- a-Al₀.₅₃Si₀.₃₆W₀.₁₁O₀.₈₆₆N₀.₆₅₃: ML-DFT (r2SCAN) (remark: a learned potential made the glass) DC dielectric constant 9
- amorphous 60SiO₂–40HfO₂ (mol%): ML-DFT (r2SCAN) (remark: a learned potential made the glass) DC dielectric constant 8
- amorphous 69.9ZrO₂–22.6TiO₂–4.8Ta₂O₅–2.7Lu₂O₃ (mol%): ML-DFT (r2SCAN) (remark: a learned potential made the glass) DC dielectric constant 24
- amorphous As21Ge29Se50: ML-DFT (r2SCAN) (remark: a learned potential made the glass) DC dielectric constant 12
- a-Zr₀.₆₄La₀.₂Si₀.₁₆O₁.₀₅₁N₀.₅₆₆: ML-DFT (r2SCAN) (remark: a learned potential made the glass) DC dielectric constant 24
- amorphous Zn63Sb37 oxide: ML-DFT (r2SCAN) (remark: a learned potential made the glass) DC dielectric constant 15
- amorphous Ge8Te40Cu52: ML-DFT (r2SCAN) (remark: a learned potential made the glass) DC dielectric constant 20
- amorphous 77.3SiO₂–17.2Al₂O₃–5.5B₂O₃ (mol%): ML-DFT (r2SCAN) (remark: a learned potential made the glass) DC dielectric constant 4.5
- amorphous 63P₂O₅–19Al₂O₃–18La₂O₃ (mol%): ML-DFT (r2SCAN) (remark: a learned potential made the glass) DC dielectric constant 7.2
- amorphous La44Zr34Hf22 oxynitride with 7% N: ML-DFT (r2SCAN) (remark: a learned potential made the glass) DC dielectric constant 24
- a-Si₀.₅₅Ca₀.₄₅O₀.₆₆₅N₀.₅₉: ML-DFT (r2SCAN) (remark: a learned potential made the glass) DC dielectric constant 11
- amorphous 52.9HfO₂–32.2TiO₂–14.9In₂O₃ (mol%): ML-DFT (r2SCAN) (remark: a learned potential made the glass) DC dielectric constant 21
- amorphous P80H20 at 2.207 g/cm³: ML-DFT (r2SCAN) (remark: a learned potential made the glass) DC dielectric constant 13
- amorphous 41La₂O₃–35Nb₂O₅–24Al₂O₃ (mol%): ML-DFT (r2SCAN) (remark: a learned potential made the glass) DC dielectric constant 20
- a-Zr₀.₇₈Al₀.₂₂O₀.₆₅N₀.₈₂₇: ML-DFT (r2SCAN) (remark: a learned potential made the glass) DC dielectric constant 26
- a-Al₀.₄₃Si₀.₃La₀.₂₇O₁.₀₈₁N₀.₃₈: ML-DFT (r2SCAN) (remark: a learned potential made the glass) DC dielectric constant 13